{"formula": "Ba2PtAgGe4", "sg": "Amm2", "xc": "ML-DFT-r2SCAN", "free-carrier plasma frequency [eV]": 3.88}
{"formula": "triclinic intermetallic Sc₆AgAl₂", "sg": "P1̄", "xc": "ML-DFT-r2SCAN", "free-carrier plasma frequency [eV]": 1.67}
{"formula": "monoclinic MgY₆Se₃S₂", "sg": "C2/m", "xc": "ML-DFT-r2SCAN", "free-carrier plasma frequency [eV]": 2.88}
{"formula": "Sr3Ca2Pt4Zn2Sn6", "sg": "P-3m1", "xc": "ML-r2SCAN, from the Fermi surface", "average Drude plasma frequency [eV]": 3.80}